Formula, Symmetry, Method, Remark, Log moment slope with log volume
Sr3Dy6Fe2PtO18, P63mc, ML-r²SCAN+U, 4f moments left out, 0.2